ML-DFT-r2SCAN gives Ba3Zn2In (P4/mmm) a plasma frequency ω_p of 3.99 eV.

ML-DFT-r2SCAN predicts that CuAu6Al (I4/mmm) has a plasma frequency ω_p of 7.41 eV.

ML-DFT-r2SCAN predicts that the Ca-Y-Zn-In compound CaY3Zn12In2 (C2/m) has a plasma frequency ω_p of 3.81 eV.

ML-DFT-r2SCAN predicts that the Tb-Pd-Au compound TbPd3Au2 (Cmmm) has a plasma frequency ω_p of 4.39 eV.

ML-DFT-r2SCAN predicts that YPdIn2 (I4/mmm) has a plasma energy ħω_p (r2SCAN) of 4.62 eV.

ML-DFT-r2SCAN gives the yttrium rhodium oxide Y6Rh2O (P21/c) a plasma frequency ω_p of 1.61 eV.

ML-DFT-r2SCAN gives the barium palladium tin boride Ba3Pd4Sn2B2 (P-3m1) a plasma frequency ω_p of 3.38 eV.

ML-DFT-r2SCAN gives the Ca-Cu-Au compound Ca4CuAu3 (Pmma) a plasma frequency ω_p of 4.95 eV.

ML-r2SCAN, from the Fermi surface predicts that Co2ZrNi (Fm-3m) has an average Drude plasma frequency of 3.90 eV.

ML-DFT-r2SCAN predicts that the Ti-Au-Cu compound Ti3AuCu2 (P4/mmm) has a plasma frequency ω_p of 4.18 eV.

ML-DFT-r2SCAN predicts that Y3Sc3Si4Ir4Pt8 (P4mm) has a plasma frequency ω_p of 3.44 eV.

ML-DFT-r2SCAN predicts that MnPd3 (P4/mmm) has a plasma frequency ω_p of 4.95 eV.

ML-DFT-r2SCAN predicts that the Ba-Sr-Ca compound BaSr2Ca (Pmm2) has a plasma frequency ω_p of 1.79 eV.

ML-DFT-r2SCAN gives Zn3In3B3Mo4C (P3m1) a plasma frequency ω_p of 3.78 eV.

ML-r2SCAN+rVV10 predicts that Sr2CrAs (Amm2) has a plasma frequency ω_p of 1.50 eV.

ML-DFT-r2SCAN predicts that Cu14InGa (P4/mmm) has a plasma frequency ω_p of 7.72 eV.